Estimates, from a fitted model

For each compound: ML-estimated energy gap [electron volts]; ML-estimated volume per atom [Å^3]; ML-estimated formation enthalpy [eV/atom]
Na3.6Li0.4MgGe2Se6 is 2.5 24.1 -1.0
Mg0.75Ca0.25O is 7.0 10.50 -3.1
LaAsSe2O is 1.3 22.7 -1.7
Cs5SiB3As3P3 is 1.9 31.2 -0.47
Cs2LiNb0.94Ta0.06S4 is 3.0 31.0 -1.4
Zn0.85Hg0.15S is 2.6 20.5 -0.9
Li0.8Zn0.2Ge1.9Ga0.1N3 is 3.6 11.44 -0.49
YOBr0.86I0.14 is 5.2 21.0 -3.3
Ti3CrGa2O12 is 2.8 11.82 -2.7
CoFe(PS3)2 is 1.4 19.30 -0.46
In0.9Ga1.1O3 (C2/m) is 3.7 11.63 -2.1
CaZrO0.42S2.58 is 2.4 20.3 -2.3
KOsO3 is 0.14 12.69 -1.5
K1.8Cs0.2PtBr4 is 1.9 34.8 -1.4
PbTe0.9965Ce0.0035 is 0.30 33.2 -0.37
Pb0.24Sn0.76Te0.92 is 0.07 32.1 -0.32